formula & method & remark & energy of formation ΔEf [eV/atom] \\
\hline
Si–Sb–Se glass (53 at.% Si, 24 at.% Sb and 23 at.% Se) & ML-r2SCAN+rVV10 & a learned potential made the glass & 0.02 \\
amorphous Ca34S34P18Al14 oxide & ML-r2SCAN+rVV10 & a learned potential made the glass & -2.70 \\
Ga–Si–Te–Se glass (22 at.% Ga, 41 at.% Si, 8 at.% Te and 29 at.% Se) & ML-r2SCAN+rVV10 & a learned potential made the glass & -0.17 \\
strontium yttrium oxide glass (Y/(Sr+Y) = 0.47) & ML-r2SCAN+rVV10 & a learned potential made the glass & -3.36 \\